Surrogate-model predictions

At the ML-predicted HSE06 level, substitutional Cr on the Si sublattice paired with a N_i interstitial in diamond cubic Si in Fd-3m shows a binding energy at E_F = the conduction band's bottom of 0.89 eV.
At the ML-estimated HSE06 level, interstitial O immediately neighbouring Sn on the Al sublattice in α-Al2O3 shows a binding energy of the complex formed via Sn_Al(-1) + O_i(-2) → Sn_Al–O_i(-3) of 0.12 eV.
At the ML-estimated HSE06 level, a Cl interstitial beside Mn replacing a Ga atom in wurtzite GaN shows a binding energy of the neutral pair of 2.13 eV.
At the surrogate HSE06 level, a nearest-neighbor pair of Si substituting for In and Se on the O site in bixbyite In2O3 in Ia-3 shows an energy lowering upon pairing, Se_O(+2) + Si_In(+1) → Se_O–Si_In(+3) of 0.46 eV.
According to surrogate HSE06, a single Mn interstitial adjacent to substitutional K on the Zn site in zincite (ZnO) has a pair binding energy for a Fermi level at the valence band's top of 2 eV.
At the ML-estimated HSE06 level, Ge occupying one Si site directly beside the Br_N substitutional defect in beta-Si3N4 shows a binding energy at E_F = the valence band's top of 0.07 eV.
At the surrogate HSE06 level, magnesium replacing a boron atom paired with a Se_N substitution in bulk hexagonal BN shows a neutral-state association energy of 4.97 eV.
According to ML-predicted HSE06, tin in place of one hafnium atom beside a sodium atom occupying a hafnium site in m-HfO2 has an energy gain upon Na_Hf(+1) + Sn_Hf(0) → Na_Hf–Sn_Hf(+1) of 0.17 eV.